Values estimated by a neural network for real and hypothetical materials (not calculations)

At the ML-r2SCAN level, neutral v_V in AlMo4V5 (space group P-4m2) (under vanadium-rich conditions) shows a formation enthalpy of 2.70 eV.
According to ML-r²SCAN+rVV10 with HSE06 band edges, VNi3(001) [I4/mmm]/AlF3(11-20) [R-3c], lattice match 3 (remark: this method failed a lab check) has an n-SBH of 3.02 eV.
According to ML-HSE06 + SOC, the junction between InAlAs (In content 31.25%) and GaAsP (P content 75%), coherently strained to (001)-oriented InP (remark: this method failed a lab check) has a conduction band discontinuity ΔE_c (positive if higher in GaAs0.25P0.75) of -0.38 eV.
According to ML-r2SCAN, the (114) surface of BaMg2Nb2B10 (space group I4/mmm) has a γ_surf of 1.68 J/m^2.
At the ML-HSE06 level, an AsMo4O32Sb7(0001) slab (space group R-3) (from the bulk band edges) shows an E_vac − E_VBM of 10.10 eV.
At the ML model of the study of a defect (r²SCAN, against HSE06's band edges) level, Pa_i in CuInSe2 (copper indium diselenide) (space group I-42d) (remark: further charges may be stable) shows an energy of formation of the defect with the Fermi energy at the gap centre, in the growth limit that favours it of 3.27 eV.
At the ML-r²SCAN+rVV10 level, Al2As2Ba (space group P2_1/c) shows a K_0 of 47.4 GPa.
According to ML-r2SCAN, Ga4Bi2O9 (space group P1) has a valence-band hole effective mass of 4.2 mₑ.